Estimated by a model fitted to DFT

* m-HfO2, interstitial Be next to interstitial O: surrogate HSE06 (remark: shallow levels aren't counted) position of the 0/-2 level above the VBM 4.96 eV